Calculated results with some random noise added

SiGe (space group F-43m), interstitial Zr diffusion, ordered zinc-blende, charge 0, unpaired electrons: 2 by approximate HSE06 => kinetic barrier to long-range diffusion (in all three dimensions) 1.8 eV